# Learned estimates of DFT results

- a-Hf0.8Si0.2O1.2/GaN insulator-semiconductor interface: ML-r2SCAN with hybrid band edges (remark: a learned potential made the glass; this method failed a lab check) barrier height for electrons going from GaN to Hf0.8Si0.2O1.2 1.89 eV
- orthorhombic CuBSe2 [Pna21], Cu-site Cr: ML-r2SCAN with HSE06 band edges (remark: further charges may be stable) (+/0) thermodynamic transition level above the valence band edge 0.64 eV
- Os(0001)/A-type sesquioxide-type La2O3(0001) interface: ML-r2SCAN+rVV10 with HSE06 band edges barrier height ΦBn 2.53 eV
- SiO2/HfO2 (amorphous, oxide dipole layer with B/Be = 75/25): ML-r²SCAN (remark: a learned potential made the glass; this method failed a lab check; the HfO2 is largely crystalline) threshold voltage shift -0.054 V
- AgMg(110)/lithium niobate-type LiNbO3(11−20) interface: ML-r2SCAN+rVV10 (remark: this method failed a lab check) reversible work per unit area to separate the interface into two free surfaces 1.07 J/m²
- ML MoTe2 contacted by TiSe2: ML-r2SCAN+rVV10 with HSE06 band edges (remark: this method failed a lab check) barrier height ΦBn 1.38 eV
- Zr2N [Cmcm], (130) surface: ML-GGA-PBEsol electron work function 3.45 eV
- monoclinic Pd2Ga2O7 [C2/m]: ML-r²SCAN bulk modulus 94 GPa
- P63/mmc V2AlC(0001) on C2/c CaGa4O7(100): ML-r2SCAN+rVV10 with HSE06 band edges (remark: this method failed a lab check) barrier height ΦBn 0.48 eV
- tetragonal Al3CrFe3Pd13 [I4/mmm]: ML-r²SCAN bulk resistivity at room temperature 14.7 μΩ cm
- junction between AlAs0.875Sb0.125 and Al0.75Ga0.25As grown on GaAs(001): ML-HSE06 + spin-orbit coupling (remark: this method failed a lab check) barrier height for electrons going from AlAs0.875Sb0.125 to Al0.75Ga0.25As 0.18 eV
- amorphous Al49La26Sr13Ag12 oxide: ML-r²SCAN (remark: a learned potential made the glass) static relative permittivity 14.2
- junction between In0.375Al0.1875Ga0.4375As and Hg0.6875Cd0.3125S0.8125Te0.1875 grown on InP(001): ML-HSE06 + spin-orbit coupling (remark: this method failed a lab check) barrier height for electrons going from In0.375Al0.1875Ga0.4375As to Hg0.6875Cd0.3125S0.8125Te0.1875 -0.76 eV
- PdAg2Te [Cmcm]: ML-r²SCAN (remark: without LO-TO splitting) highest optical phonon frequency at Γ 172 cm⁻¹
- hexagonal Y3AgIn5 [P-62m]: ML-r²SCAN formation energy per atom -0.55 eV/atom
- amorphous Zn53Sn21Al14In12 oxide: ML-r2SCAN+rVV10 (remark: a learned potential made the glass) Young's modulus of elasticity 111 GPa
- amorphous La0.6Al0.4O1.5 on Ge: ML-r2SCAN with hybrid band edges (remark: a learned potential made the glass; this method failed a lab check) barrier height for electrons going from Ge to La0.6Al0.4O1.5 2.95 eV
- junction between Si0.90625Ge0.09375 and Si0.71875Ge0.28125 grown on Si0.75Ge0.25(001): ML-HSE06 + spin-orbit coupling (remark: this method failed a lab check) barrier height for electrons going from Si0.90625Ge0.09375 to Si0.71875Ge0.28125 0.15 eV
- Nd2O2Se(01-11) (P-3m1) contacted by NbPd3(101) (I4/mmm): ML-r2SCAN+rVV10 with HSE06 band edges (remark: this method failed a lab check; 4f levels left out) barrier height ΦBn 0.83 eV
- ML PtS2 contacted by Rh(100): ML-r2SCAN+rVV10 with HSE06 band edges (remark: this method failed a lab check) barrier height ΦBn 1.27 eV
- Mo4Si3 [P6/mmm]: ML-r²SCAN formation energy per atom -0.23 eV/atom
- P-4m2 CdZnTe2(100) [zincblende (110)] on Fm-3m Cu(110), fit 2: ML-r2SCAN+rVV10 (remark: this method failed a lab check) work per unit area to separate the interface into two free surfaces 1.49 J/m²
- C4Te3S [R3m]: ML-r2SCAN+rVV10 G-modulus 14.2 GPa
- monoclinic Bi7Pt2O17 [P2/c], (010) face: ML-r²SCAN electron work function 5.23 eV